Estimated by a model fitted to DFT

crystal & symmetry & system & functional & result \\
\hline
zincblende SiGe & F-43m & defect pair of Sb on the Si site and W on the Si site, ordered alloy phase & ML-hybrid DFT (HSE06) & pair binding energy ((Sb_Si–W_Si) (q = +2) from Sb_Si (q = +1) + W_Si (q = +1), positive = bound) -0.21 eV \\
beta-Ga2O3 & C2/m & defect pair of Ca on the Ga site and Na at an interstitial site & ML-predicted hybrid DFT (HSE06) & pair binding energy ((Ca_Ga–Na_i) (q = 0) from Ca_Ga (q = -1) + Na_i (q = +1), positive = bound) 0.58 eV \\
monoclinic ZrO2 & P21/c & defect pair of Cu on the Zr site and Ni at an interstitial site & ML-predicted hybrid DFT (HSE06) & pair binding energy ((Cu_Zr–Ni_i) (q = -3) from Cu_Zr (q = -3) + Ni_i (q = 0), positive = bound) 1.26 eV \\
wurtzite AlN & P63mc & Cl on N's site next to P on N's site & estimated hybrid DFT (HSE06) & pair binding energy (neutral pair from neutral constituents, positive = bound) 0.24 eV \\
3C-SiC & F-43m & defect pair of Al on the C site and vanadium at an interstitial site & ML-predicted hybrid DFT (HSE06) & pair binding energy ((Al_C–vanadium_i) (q = +1) from Al_C (q = -1) + vanadium_i (q = +2), positive = bound) 1.9 eV \\
diamond cubic Si & - & defect pair of Se on a lattice site and vanadium at an interstitial site & ML-hybrid DFT (HSE06) & pair binding energy ((Se_Si–vanadium_i) (q = 0) from Se_Si (q = 0) + vanadium_i (q = 0), positive = bound) 1.23 eV \\
bromellite (BeO) & - & defect pair of Ca on the Be site and Li at an interstitial site & ML-predicted hybrid DFT (HSE06) & pair binding energy ((Ca_Be–Li_i) (q = +2) from Ca_Be (q = +1) + Li_i (q = +1), positive = bound) -0.27 eV \\
alpha-quartz SiO2 & P3221 & defect pair of C on the O site and C at an interstitial site & estimated hybrid DFT (HSE06) & pair binding energy ((C_O–C_i) (q = -1) from C_O (q = -1) + C_i (q = 0), positive = bound) 3.51 eV \\
HfO2 & Pca21 & Be on Hf's site next to interstitial Mn & surrogate hybrid DFT (HSE06) & pair binding energy ((Be_Hf–Mn_i) (q = -3) from Be_Hf (q = -2) + Mn_i (q = -1), positive = bound) 0.51 eV \\
C & Fd-3m & defect pair of Te on a lattice site and H at an interstitial site & estimated hybrid DFT (HSE06) & pair binding energy ((Te_C–H_i) (q = 0) from Te_C (q = 0) + H_i (q = 0), positive = bound) 1.81 eV \\
sapphire (Al2O3) & - & defect pair of Sb on the Al site and Na at an interstitial site & ML-predicted hybrid DFT (HSE06) & pair binding energy ((Sb_Al–Na_i) (q = -1) from Sb_Al (q = -2) + Na_i (q = +1), positive = bound) 1.52 eV \\
cubic InP & F-43m & defect pair of Cl on the P site and a P vacancy & surrogate hybrid DFT (HSE06) & pair binding energy ((Cl_P–V_P) (q = 0) from Cl_P (q = +1) + V_P (q = -1), positive = bound) 0.77 eV \\
2H-WSe2 & - & defect pair of Sn on the W site and a W vacancy & ML-estimated hybrid DFT (HSE06) & pair binding energy (Fermi level at the valence band maximum, positive = bound) 0.87 eV \\
HfZrO4 & Pc & defect pair of C on the Hf site and Fe on the Hf site, ordered alloy phase & ML-predicted hybrid DFT (HSE06) & pair binding energy ((C_Hf–Fe_Hf) (q = 0) from C_Hf (q = 0) + Fe_Hf (q = 0), positive = bound) 0.61 eV \\
wurtzite GaN & P63mc & Fe on Ga's site next to interstitial Mn & ML-predicted hybrid DFT (HSE06) & pair binding energy ((Fe_Ga–Mn_i) (q = +1) from Fe_Ga (q = 0) + Mn_i (q = +1), positive = bound) 0.99 eV \\
rutile TiO2 & - & defect pair of Ca on the Ti site and Ca on the Ti site & estimated hybrid DFT (HSE06) & pair binding energy ((Ca_Ti–Ca_Ti) (q = +1) from Ca_Ti (q = 0) + Ca_Ti (q = 0) + h⁺, positive = bound) 0.66 eV \\
β-Si3N4 & - & defect pair of As on the Si site and H at an interstitial site & estimated hybrid DFT (HSE06) & pair binding energy (neutral pair from neutral constituents, positive = bound) 3.06 eV \\
2H-MoS2 & P63/mmc & C on S's site next to Lu on Mo's site & surrogate hybrid DFT (HSE06) & pair binding energy (Fermi level in the middle of the gap, positive = bound) 0.21 eV \\
diamond-cubic Ge & - & Zn–vacancy pair & ML-predicted hybrid DFT (HSE06) & pair binding energy ((Zn_Ge–V_Ge) (q = -3) from Zn_Ge (q = -2) + V_Ge (q = -1), positive = bound) 0.52 eV \\
zincblende GaAs & - & defect pair of La on the Ga site and Cr at an interstitial site & ML-hybrid DFT (HSE06) & pair binding energy (neutral pair from neutral constituents, positive = bound) 0.23 eV \\
bixbyite In2O3 & - & defect pair of Ta on the In site and vanadium at an interstitial site & surrogate hybrid DFT (HSE06) & pair binding energy ((Ta_In–vanadium_i) (q = +1) from Ta_In (q = +2) + vanadium_i (q = +1) + 2 e⁻, positive = bound) -0.16 eV \\
2H-WS2 & - & defect pair of Co at an interstitial site and Co at an interstitial site & ML-hybrid DFT (HSE06) & pair binding energy (Fermi level in the middle of the gap, positive = bound) -0.44 eV \\
sinoite (Si2N2O) & - & defect pair of As on the O site and Hf on the Si site & surrogate hybrid DFT (HSE06) & pair binding energy ((As_O–Hf_Si) (q = +3) from As_O (q = +2) + Hf_Si (q = 0) + h⁺, positive = bound) 1.67 eV \\
HfSiO4 & I41/amd & F on O's site next to Ga on Si's site & ML-estimated hybrid DFT (HSE06) & pair binding energy ((F_O–Ga_Si) (q = -2) from F_O (q = -1) + Ga_Si (q = -1), positive = bound) 0.34 eV \\